Rough figures, taken from calculations and perturbed at random

At the approximate HSE06 level, the 1NN complex of Mg on the Hf sublattice with one Mg atom in place of a host Hf atom in Hf0.5Zr0.5O2 in hafnia's polar orthorhombic form, with Hf and Zr in alternate (001) planes (remark: Mg_Hf–Mg_Hf(-4) can rearrange into a lower defect; Mg_Hf–Mg_Hf(-4) may not be converged) shows an equilibrium binding energy at mid-gap of -0.58 eV. At the approximate HSE06 level, As on the Si sublattice immediately neighbouring a vacancy on the Si sublattice in diamond cubic Si (Fd-3m) shows an energy gain upon As_Si(+1) + v_Si(-1) → As_Si–v_Si(0) of 1.44 eV. According to approximate HSE06, an extra O atom between lattice sites next to F on the O sublattice in β-Ga2O3 (C2/m) (remark: F_O–O_i(-1) has rearranged away from the named sites) has an association energy for F_O(+1) + O_i(-2) → F_O–O_i(-1) of 2.73 eV. At the approximate HSE06 level, a nearest-neighbor pair of a H atom at an interstitial site and a vacant N site in wurtzite AlN (P63mc) shows a neutral-state association energy of 3.61 eV. According to approximate HSE06, the Sr_Hf-Sr_Hf complex in monoclinic HfO2 (P21/c) (remark: the host may rearrange around Sr_Hf–Sr_Hf(+1); a lower state of Sr_Hf–Sr_Hf(+1) may be missing; the host may rearrange around Sr_Hf(+1); the host may rearrange around Sr_Hf(0)) has a binding energy associated with Sr_Hf(0) + Sr_Hf(+1) → Sr_Hf–Sr_Hf(+1) of 1.22 eV. At the approximate HSE06 level, Sn on Ga's site next to Zn on Ga's site in wurtzite GaN shows a neutral complex dissociation energy of 3.12 eV. At the approximate HSE06 level, Si at a site normally held by In in the first coordination shell of Si occupying one In site in zinc-blende InP shows a binding energy for all-neutral constituents of -0.22 eV. According to approximate HSE06, Li on Zn's site next to a vacancy of Zn in wurtzite ZnO (P63mc) (remark: Li_Zn–v_Zn(+1) can rearrange into a lower defect; a level of Li_Zn(0) may be missing; Li_Zn probably holds its hole too weakly here) has a binding energy for Li_Zn(0) + v_Zn(+1) → Li_Zn–v_Zn(+1) of 0.68 eV. At the approximate HSE06 level, the Hf_Al-H_i pair in corundum (Al2O3) shows a reaction energy gain for Hf_Al(-1) + H_i(-1) → Hf_Al–H_i(-2) of 0.93 eV. According to approximate HSE06, Be on Ga's site next to Ga on As's site in zinc-blende GaAs (F-43m) has a binding energy for all-neutral constituents of 0.68 eV. According to approximate HSE06, a single Mg atom replacing Si as a nearest neighbour of Si occupying one C site in 4H-SiC (P63mc) (remark: Mg_Si–Si_C(+4) may not be converged) has a binding energy (positive if they attract) (Mg_Si(+1) + Si_C(+1) + 2 h⁺ → Mg_Si–Si_C(+4)) of 5 eV. According to approximate HSE06, interstitial O paired with interstitial O in monoclinic ZrO2 (P21/c) (remark: O_i–O_i(0) is lower with its parts further apart) has a binding energy with pair and constituents neutral of 0.26 eV. At the approximate HSE06 level, substitutional K on the Sn site in the first coordination shell of the F-on-O substitution in romarchite (SnO) shows a binding energy of the 0 complex of 0.78 eV. According to approximate HSE06, substitutional aluminum on the germanium sublattice beside substitutional aluminum on the germanium sublattice in diamond-cubic Ge (Fd-3m) has a pair binding energy (Al_Ge(-1) + Al_Ge(-1) + h⁺ → Al_Ge–Al_Ge(-1)) of -0.65 eV. At the approximate HSE06 level, F on the O sublattice in the first coordination shell of substitutional N on the O site in bixbyite Sc2O3 shows a pair binding energy (F_O(+1) + N_O(-1) → F_O–N_O(0)) of 0.42 eV. At the approximate HSE06 level, P substituting for Si beside O on the N site in beta-Si3N4 (remark: the host may rearrange around O_N(-1)) shows a binding energy (positive if they attract) (O_N(-1) + P_Si(-1) → O_N–P_Si(-2)) of 2.26 eV. At the approximate HSE06 level, one B atom in place of a host Si atom paired with B substituting for Si at nearest-neighbour distance in alpha-quartz SiO2 shows a binding energy (positive if they attract) (B_Si(-1) + B_Si(0) → B_Si–B_Si(-1)) of 0.41 eV. At the approximate HSE06 level, the nearest-neighbour configuration of the Y-on-Ge substitution and one Y atom in place of a host Ge atom in α-quartz GeO2 (P3121) (remark: Y_Ge can rearrange into a lower defect; the host may rearrange around Y_Ge(+2); a lower state of Y_Ge(+2) may be missing) shows a binding energy at E_F = the host's own trapped hole's level of -0.67 eV. According to approximate HSE06, the Nb_Mo-O_S complex in bulk 2H-MoS2 has a binding energy of the neutral pair of 0.34 eV. According to approximate HSE06, Ga on Sn's site next to Ga on Sn's site in rutile SnO2 has a neutral binding energy of 0.8 eV. At the approximate HSE06 level, one Al atom in place of a host Zn atom immediately neighbouring Na occupying one Zn site in zinc-blende ZnS shows a binding energy of the neutral pair of 4.42 eV. At the approximate HSE06 level, N on B's site next to a vacancy of B in bulk hexagonal BN (remark: v_B can rearrange into a lower defect) shows a binding energy (positive if they attract) (N_B(+1) + v_B(0) → N_B–v_B(+1)) of 2.54 eV. According to approximate HSE06, a La_Hf substitution next to Ti at a Hf site in hafnon, HfSiO4 has a binding energy (positive if they attract) (La_Hf(-1) + Ti_Hf(0) → La_Hf–Ti_Hf(-1)) of 0.26 eV.